Estimates, from a fitted model

# ML-estimated volume per atom [Å³ per atom]; ML-estimated Debye temperature [K]; ML-estimated thermal conductivity [W/(m K)]; ML-estimated formation energy [eV atom⁻¹]
EuK₂SiS₅: 25.5 219 1.30 -1.5
Y₀.₄Al₀.₆O₁.₄H₀.₂: 10.39 686 4.44 -3.4
Si₁₀IF₇: 19.22 286 2.91 -1.4
ScGaO₃: 10.99 614 11.5 -3.1
CoGdC: 15.48 329 7.3 -0.36
CuGaCd₂S₄: 21.7 268 3.66 -0.74
TbBe₂IO₄: 13.74 380 3.92 -2.8
LiVAs₂S₆: 20.9 237 1.26 -0.59
RbFe₀.₈₄Tm₀.₁₆Cl₃: 26.2 206 0.83 -1.8
ErCsO₂: 18.17 300 2.08 -3.0
Nb5B6: 10.82 771 89 -0.8
monoclinic Nb₂InLiO₇ [No. 4]: 11.80 448 1.80 -2.6
Cs3Bi4Si2: 41.0 115 0.85 -0.37
SrB₂Te₄: 27.9 174 1.66 -0.44
TbCPd₃: 14.77 255 9.1 -0.56
SiZn₂Se₄: 23.4 256 2.28 -0.76
HV₂Sm₃O₁₀: 12.87 401 1.78 -3.1
La₁₁Lu₅O₂₄: 16.65 361 3.48 -3.8
AgNbCO₇: 14.80 261 2.47 -1.5
H₉TeO₄N₃: 9.58 277 1.16 -0.50
Zn₃H₂C₂O₈: 10.10 405 1.84 -1.6
Na₂C₂O₅Rb₈H₂: 22.5 184 0.76 -1.1
Cd₃HoCa₆As₇: 24.7 282 1.24 -1.1
Ca1.71Sr0.29SnO4: 13.22 502 3.34 -2.8
LiVK₃O₈: 14.48 322 1.28 -1.6
triclinic Mo₆AlFeH₃₈O₄₀ [No. 2]: 9.95 347 1.83 -1.3
SrPH3O5: 10.88 401 1.27 -2.2
NdAg2Pb: 23.0 171 19.5 -0.42
C₃SeS₀.₈O₃.₂Cl₅: 21.1 171 1.27 -0.52
Tb₄Te₃O₄: 20.4 249 5.1 -2.9
Ag4CoIr2O14Tb2: 12.57 294 2.06 -1.4
KSbH₆O₇F₃: 11.21 276 1.02 -1.2